Learned estimates of DFT results

film of CuAu(101) on VB(101) | ML-r2SCAN+rVV10 | interfacial distance 1.71 angstrom
film of Pd(111) on KTaO3(110) | ML-r2SCAN+rVV10 | interfacial distance 1.85 angstrom